Predictions of a model fitted to DFT for real and hypothetical materials (not simulated directly).

## monoclinic BeY₄O₇ (No. 15)
ML-r²SCAN results
ion-clamped dielectric constant (r²SCAN): 3.82

## Sm2CuZrO6 (P21/c)
ML-HSE06 results
high-frequency dielectric constant ε∞: 4.42

## trigonal LaAgCdAs₂ (No. 156)
ML-HSE06 results
high-frequency dielectric constant ε∞: 14.2

## InGa3S4 (R3m)
ML-r²SCAN results
ion-clamped dielectric constant (r²SCAN): 6.20

## hexagonal Ga₃W₂S₇ (No. 174)
ML-r²SCAN results
ion-clamped dielectric constant (r²SCAN): 7.75

## orthorhombic Cd₂HgSeS₂ (No. 36)
ML-r²SCAN results
ion-clamped dielectric constant (r²SCAN): 6.87

## monoclinic Ca₂Si₅N₈ (No. 4)
ML-HSE06 results
high-frequency dielectric constant ε∞: 4.00

## monoclinic Zr₂SiSnO₈ (No. 6)
ML-r²SCAN results
ion-clamped dielectric constant (r²SCAN): 4.16

## In2VO2(FeO3) (P21)
ML-r²SCAN+U and HSE06 results
high-frequency dielectric constant ε∞: 5.78

## NaZnAlF6 (P-31c)
ML-r²SCAN results
ion-clamped dielectric constant (r²SCAN): 1.95

## Hf3WN6 (P42/mmc)
ML-r²SCAN results
high-frequency dielectric constant ε∞: 8.9

## tetragonal RaIF (No. 129)
ML-r²SCAN and r²SCAN+rVV10 results
high-frequency dielectric constant ε∞: 3.42